W₆NiCu₂Ga₆In₁₂ (Imm2), (121) surface plane / ML-r²SCAN / surface energy σ 1.10 J/m²